Estimates, from a fitted model

For each compound: ML-estimated static dielectric constant; ML-estimated enthalpy of formation [eV/atom]; ML-estimated bandgap [electron volts]; ML-estimated volume per atom [Å³]
Ca2CuNb2(H2O5)2 (P-1) = 14.4 -2.3 2.86 10.5
PrB3Cu4O10 = 9.0 -2.0 2.45 10.8
Ba2Ce0.018Y0.5Ho0.5NbO6.04 = 41.7 -3.4 3.82 15.1
KZr2FeTe2O10 = 18.6 -2.3 2.59 15.2
MgNd2SnO6 = 17.7 -3.1 4.78 12.6
GdPrO3 = 25.7 -3.8 5.19 15.1
CaAl2Te4 = 13.2 -1.0 2.08 31
Ti2CeCoVO9 = 24.2 -2.9 1.67 11.8
NaTaS3 (Pm-3m) = 74 -1.2 1.34 21
Tb2Pb2O7 = 23.3 -2.3 2.63 13.7
LiCa0.92Cu0.08PO4 = 8.0 -2.9 4.10 11.7
Ca4PrB2.94Ga0.06O10 = 10.9 -3.3 5.98 12.8
BaGd6Fe2O13 = 20.8 -3.3 2.81 14.0
LiInAs2O7 = 8.7 -1.7 4.53 12.4
KLiHgSO4 = 8.4 -1.6 3.94 15.4
Li10As3Br = 11.7 -0.9 2.10 16.8
Ca2MgTi2O7 = 73 -3.4 3.69 11.3
Ca3Ta6Ge4O26 = 27.9 -2.8 4.51 12.4
Pb2Te3 (P21/c) = 83 -0.25 0.27 33
Sr0.8Ca0.2TaNO2 = 80 -2.6 2.25 13.0
HoH6Mo2NO9 = 7.6 -1.7 3.45 11.3
NaCaAs0.94P0.06O4 = 8.6 -2.4 5.26 13.5
CaCo0.92Al0.16Ge0.25Si1.67O6 = 8.8 -2.8 3.78 11.3
Sr4PrB3O10 = 11.1 -3.2 5.67 14.0